Q: What does ML-DFT (r2SCAN) give for Ta3Mo3ReOs (#206)?
A: The formation energy per atom is -0.27 eV per atom.

Task: estimate the ML-DFT (r2SCAN) result for PrZrIn (#189).
Answer: formation energy per atom -0.34 eV per atom

Task: estimate the ML-r2SCAN+rVV10 result for Cs2Rb4W3S12 (#162).
Answer: formation energy per atom -1.13 eV per atom

Task: estimate the ML-DFT (r2SCAN) result for Si2Pt3Rh3 (#143).
Answer: formation energy per atom -0.56 eV per atom

Q: What does ML-r2SCAN+U give for PbNi2V2O8 (#148)?
A: The formation energy per atom is -1.92 eV per atom.

Task: estimate the ML-DFT (r2SCAN) result for Ce4S2Cl5 (Immm).
Answer: formation energy per atom -2.44 eV per atom

Task: estimate the ML-DFT (r2SCAN) result for Zr2CTe (P63/mmc).
Answer: formation energy per atom -1.06 eV per atom

Task: estimate the ML-DFT (r2SCAN) result for Ca3AgSi3 (#12).
Answer: formation energy per atom -0.53 eV per atom